orthorhombic InAlCl4 (space group Pnna) by ML-r2SCAN+rVV10 → hole effective mass 3.7 mₑ
tetragonal LaPdGa2Al (space group I-4m2) by ML-r²SCAN → compression modulus 95 GPa
monoclinic Y4Sc3Te (space group Pm) by ML-r2SCAN+rVV10, from the Fermi surface → mean plasma energy ħω_p 1.42 eV
orthorhombic thallium(I) oxalate (space group Pbam) by ML-HSE → estimated band gap 3.54 eV
cubic GaN(110) on a monoclinic Cu2GeSe3(010) substrate by ML-r2SCAN+rVV10 (remark: this method failed a lab check) → interface separation energy 1.36 J/m²
In0.125Ga0.875As/Al0.3125Ga0.6875As0.375Sb0.625 heterojunction, strained to GaAs (110) by ML-HSE06 + SOC (remark: this method failed a lab check) → CBM of the second layer relative to the first layer 0.23 eV
Pd(001)–GaN(11−20) (wurtzite type) interface by ML-r2SCAN+rVV10 (remark: this method failed a lab check) → work of interfacial separation per unit area 2.29 J/m²
amorphous Ga29Si28Se43 by ML-r²SCAN (remark: a learned potential made the glass) → static dielectric constant ε0 12.1
rhombohedral Na2ScPuO6 (space group R-3) by ML-r²SCAN → electron effective mass m* 6.1 mₑ
SbMnOs (space group P63/mmc) by ML-r²SCAN → shear modulus G 56 GPa
tetragonal Y4Mg3S9 (space group I41/amd) by ML-HSE → estimated band gap 2.76 eV
orthorhombic SrMn2O4(O2)2 (space group Fddd) by ML-r2SCAN and HSE06 → high-frequency dielectric constant ε∞ 4.30